At the ML-r2SCAN+rVV10 level, AgAlSnTe4 [P212121] shows an electron band mass of 0.44 mₑ.

According to ML-r²SCAN, SrRbPoF [P4/nmm] has an electron band mass of 0.276 mₑ.